# Learned estimates of DFT results (not simulated directly)

Sr0.5Ca0.5TiO3/CaHfO3 on KNbO3(001) by an ML model of a dielectric-dependent hybrid + spin-orbit coupling (remark: this method failed a lab check) => ΔE_c (CaHfO3 relative to Sr0.5Ca0.5TiO3) 2.51 eV